Estimated by a model fitted to DFT

Formula	Theory	Remark	Interfacial work of separation [J m⁻²]
cubic LaSn3(100)/orthorhombic Co2Si(001) junction	ML-r2SCAN+rVV10	-	2.57
tetragonal BaNb7O9(001)/cubic Li3NbO4(100) junction	ML-r2SCAN+rVV10	this method failed a lab check: work of separation	1.59
P6/mmm TiB2(0001) on P-3m1 MgCl2(0001)	ML-r2SCAN+rVV10	this method failed a lab check: work of separation	0.35
cubic Nb3Au(110)/rhombohedral Al2O3(01-12) junction	ML-r2SCAN+rVV10	this method failed a lab check: work of separation	2.14
orthorhombic PdGe(011)/cubic VN(100) junction	ML-r2SCAN+rVV10	-	1.41
tetragonal Zr5Te4(100)/cubic PtSn2(111) junction	ML-r2SCAN+rVV10	-	0.62
cubic ScSb(100)/cubic Ba2MgWO6(100) junction	ML-r2SCAN+rVV10	this method failed a lab check: work of separation	1.35
In(101) coating on BaO-ended BaTiO3(001)	ML-r2SCAN+rVV10	this method failed a lab check: a work of adhesion's change between two substrates	0.49